Properties predicted by machine learning for known or invented materials (not simulated directly).

ML-r2SCAN run on Ru with C in solid solution (600 K) finished: GB segregation free energy = -1.07 eV
ML-r2SCAN run on H in Cu at 900 K finished: GB segregation free energy = -0.19 eV
ML-r2SCAN run on Pt with O in solid solution (500 K) finished: GB segregation free energy = -0.55 eV
ML-r2SCAN run on Zn in Ni at 900 K finished: GB segregation free energy = -0.17 eV
ML-r2SCAN run on Pt with S in solid solution (600 K) finished: GB segregation free energy = -1.21 eV
ML-r2SCAN run on Cu with Cr in solid solution (400 K) finished: GB segregation free energy = -0.32 eV
ML-r2SCAN run on Tc in Co at 800 K finished: GB segregation free energy = -0.24 eV
ML-r2SCAN run on Ir with Ru in solid solution (650 K) finished: GB segregation free energy = -0.07 eV
ML-r2SCAN run on Au with O in solid solution (400 K) finished: GB segregation free energy = -0.42 eV
ML-r2SCAN run on Sb in Au at 500 K finished: GB segregation free energy = -0.37 eV
ML-r2SCAN run on Ag with Se in solid solution (700 K) finished: GB segregation free energy = -0.31 eV
ML-r2SCAN run on W with Pd in solid solution (750 K) finished: GB segregation free energy = -1.48 eV
ML-r2SCAN run on Ta with K in solid solution (600 K) finished: GB segregation free energy = -1.77 eV
ML-r2SCAN run on W with S in solid solution (650 K) finished: GB segregation free energy = -2.92 eV
ML-r2SCAN run on Ta with Zn in solid solution (600 K) finished: GB segregation free energy = -0.81 eV
ML-r2SCAN run on Mo with Ni in solid solution (750 K) finished: GB segregation free energy = -1.20 eV
ML-r2SCAN run on Rh with Cd in solid solution (550 K) finished: GB segregation free energy = -0.60 eV
ML-r2SCAN run on Cu with Be in solid solution (750 K) finished: GB segregation free energy = -0.40 eV
ML-r2SCAN run on Mo in hcp Co at 400 K finished: GB segregation free energy = -0.25 eV
ML-r2SCAN run on Mo with Li in solid solution (450 K) finished: GB segregation free energy = -0.59 eV
ML-r2SCAN run on Mo with Re in solid solution (900 K) finished: GB segregation free energy = -0.27 eV
ML-r2SCAN run on Ba in Pd at 800 K finished: GB segregation free energy = -1.39 eV
ML-r2SCAN run on W with K in solid solution (850 K) finished: GB segregation free energy = -2.68 eV
ML-r2SCAN run on Ir with As in solid solution (800 K) finished: GB segregation free energy = -1.09 eV
ML-r2SCAN run on Pt with Be in solid solution (700 K) finished: GB segregation free energy = -0.38 eV
ML-r2SCAN run on Ir with Li in solid solution (600 K) finished: GB segregation free energy = -0.37 eV
ML-r2SCAN run on Ni with In in solid solution (600 K) finished: GB segregation free energy = -0.74 eV
ML-r2SCAN run on Al with O in solid solution (800 K) finished: GB segregation free energy = -0.30 eV
ML-r2SCAN run on Mo with Ir in solid solution (700 K) finished: GB segregation free energy = -1.26 eV
ML-r2SCAN run on Al with P in solid solution (900 K) finished: GB segregation free energy = -0.56 eV
ML-r2SCAN run on Ni with P in solid solution (800 K) finished: GB segregation free energy = -1.01 eV
ML-r2SCAN run on H in Ta at 550 K finished: GB segregation free energy = -0.62 eV